Estimates for ideal, clean interfaces

{"formula": "Sn(110) on a PtGe(101) substrate", "xc": "ML-predicted r2SCAN+rVV10", "interfacial work of separation [J/m2]": 1.9}
{"formula": "Cmcm TiSi2(001) on P42/mnm MoO2(001)", "xc": "ML-predicted r2SCAN+rVV10", "interfacial work of separation [J/m2]": 2.2}